Within ML-r2SCAN+rVV10 with HSE06 band edges, a CuZn (110)/Al2SiO5 (001) (andalusite type) stack is found to have a barrier height ΦBn of 3.49 eV. Within ML-r2SCAN+rVV10, amorphous Lu91P9 oxide (remark: a learned potential made the glass) is found to have a density (d) of 8.73 g/cc. Within ML-r2SCAN+rVV10 with HSE06 band edges, tin diselenide (0001)/rubidium hexachloroplumbate (110) is found to have a valence band offset (SnSe2 relative to Rb2PbCl6) of 1.59 eV. In0.3125Al0.6875As0.125Sb0.875/In0.5Al0.5As0.0625Sb0.9375, strained to InAs (001) was studied in ML-HSE06 with spin–orbit coupling (remark: this method failed a lab check), where its valence band offset (In0.3125Al0.6875As0.125Sb0.875 relative to In0.5Al0.5As0.0625Sb0.9375) equals -0.16 eV. Lu2CdO4 [#227] was studied in ML-GW (G0W0 from r2SCAN), where its estimated bandgap energy equals 4.18 eV. Within ML-r2SCAN+rVV10, NaSbTeS [R3m] is found to have a bulk modulus of 37.4 GPa. Within ML-r2SCAN with HSE06's shift, amorphous Si44Y41B15 oxide (remark: a learned potential made the glass; this method failed a lab check) is found to have an estimated Eg (Tauc) of 6.42 eV. Within ML-r2SCAN, La2Pt2Cu [#8] is found to have a formation energy per atom of -0.95 eV/atom. Within ML-r2SCAN with HSE06 band edges, the Zr_Bi defect in BiMgAsO [#129] (in the growth that favours it most) (remark: further charges may be stable) is found to have a defect formation enthalpy with the Fermi energy at midgap of 1.74 eV. Within ML-HSE06, Mg2CdSe3 [#36] is found to have a formation energy per atom of -1.20 eV/atom. Within ML-GW (G0W0 from r2SCAN), Y3IrO6 [#15] is found to have an estimated bandgap energy of 3.78 eV. Within ML-r2SCAN+rVV10, amorphous As28Sb17Se55 (remark: a learned potential made the glass) is found to have a modulus of elasticity in tension of 16.9 GPa.